Wherever a method is named below, the value is a machine-learned estimate of what it would give, not a calculation or measurement. Some random noise has been added.

Next is the complex formed by Ti at an interstitial site and a Ge-for-In substitution (Tiᵢ–Ge_In) in InGaZnO₄ (P2/m, an ordered alloy), where surrogate HSE06 puts the binding energy (neutral pair from neutral constituents, positive if bound) at 1.1 eV.
Question: For the CoSi (FeSi type)/SiGe(110) interface with a single vanadium interstitial (remark: an idealized interface), what is the solute segregation energy (energy with the dopant at its preferred interface site less that with it in the semiconductor) in surrogate r²SCAN? Answer: -2.40 eV.
Our surrogate r²SCAN estimate of the segregation energy (minimum dopant energy over interface sites minus its energy within the semiconductor) for Be on a host lattice site at the interface between PdGa5 (relaxed from COD 1522867) and Si(110) (remark: an idealized interface) is -1.6 eV.
Surrogate HSE06 E_bind (neutral defects, > 0 is attractive) for the complex formed by the lithium interstitial and the chlorine interstitial in monoclinic ZrO2 (P2_1/c): about 3.4 eV.
